Estimates for ideal, clean interfaces

the interface between In(101) and Ga$_2$O$_3$(100) (β-gallia type) was studied in ML-estimated r²SCAN+rVV10 (remark: this method failed a lab check: a work of adhesion's change between two substrates), where its ideal work of separation (W$_{sep}$) equals 0.48 J/m2.
hexagonal Zn(0001) with a bcc W(111) overlayer was studied in ML-estimated r²SCAN+rVV10, where its separation work equals 3.38 J/m2.
Pm-3m FeNi3(111) on Pm-3m LuPd(111) was studied in ML-estimated r²SCAN+rVV10, where its separation work equals 3.4 J/m2.
Within ML-estimated r²SCAN+rVV10, orthorhombic InI(010) with a tetragonal W$_5$Si$_3$(110) overlayer (remark: this method failed a lab check: work of separation) is found to have a separation work of 1.18 J/m2.